Estimated by a model fitted to DFT

CaMoO₄(001) [I4₁/a] covered by Li₂Se(111) [Fm-3m] / estimated r²SCAN+rVV10 / work of separation: 0.61 J/m²
BiVO₄(110) [C2/c] covered by TiB₂(0001) [P6/mmm] / estimated r²SCAN+rVV10 (remark: this method failed a lab check: work of separation) / work of separation: 3.72 J/m²
BiNbO₄(010) [Pnna] covered by InBi(102) [P4/nmm] / estimated r²SCAN+rVV10 (remark: this method failed a lab check: work of separation) / work of separation: 0.51 J/m²
BaO(100) [Fm-3m] covered by Cu₂ZnSiTe₄(001) [I-42m] / estimated r²SCAN+rVV10 / work of separation: 0.63 J/m²
Cu(111) coating on Mo₂C(101) / estimated r²SCAN+rVV10 (remark: this method has passed no lab check, and failed one on pairs that react) / work of separation: 3.25 J/m²
SrIn₂O₄(001) [Pnma] covered by Nd₂O₃(0001) [P-3m1] / estimated r²SCAN+rVV10 / work of separation: 1.51 J/m²
V(100) [Im-3m] covered by ZrH₂(101) [I4/mmm] / estimated r²SCAN+rVV10 / work of separation: 3.27 J/m²
Sr₂Nb₂O₇(010) [Cmc2₁] covered by SrHg(100) [Pm-3m] / estimated r²SCAN+rVV10 (remark: this method failed a lab check: work of separation) / work of separation: 1.55 J/m²
ThTe(111) [Pm-3m] covered by CuAu₃(111) [Pm-3m] / estimated r²SCAN+rVV10 / work of separation: 2.98 J/m²
Im-3m Nb(111) on P63/mmc Sr(0001) / estimated r²SCAN+rVV10 / work of separation: 1.82 J/m²
HfSe₂(0001) [P-3m1] covered by Cu₂SnTe₃(101) [Imm2] / estimated r²SCAN+rVV10 (remark: this method failed a lab check: work of separation) / work of separation: 0.31 J/m²
Hf(0001) on Li3PO4(010) (lithiophosphate structure) / estimated r²SCAN+rVV10 (remark: this method failed a lab check: a work of adhesion's change between two substrates) / work of separation: 0.84 J/m²
SrZrO₃(100) [Pm-3m] covered by TiW(100) [Fd-3m] [bcc (100)] / estimated r²SCAN+rVV10 (remark: this method failed a lab check: work of separation) / work of separation: 2.12 J/m²
Hf(0001) coating on CoSi(110) / estimated r²SCAN+rVV10 (remark: this method has passed no lab check, and failed one on pairs that react) / work of separation: 3.91 J/m²
CaMg₂As₂(0001) [P-3m1] covered by ZrW₂(110) [Fd-3m] / estimated r²SCAN+rVV10 (remark: this method failed a lab check: work of separation) / work of separation: 2.21 J/m²
Pd₃B(001) [Pnma] covered by Hf₅Ge₃(10-10) [P6₃/mcm] / estimated r²SCAN+rVV10 / work of separation: 4.33 J/m²